ML estimates for possibly hypothetical materials (not calculations)

ML-r²SCAN+rVV10 run on amorphous Te38As34Ge22Sb6 (remark: a learned potential made the glass) finished: density = 5.29 g/cm³
ML-HSE06 on a learned potential's paths run on Li5Fe3O8 in Cmc21, O diffusing interstitially, ion charge: -2, path: the easiest finished: migration barrier = 0.95 eV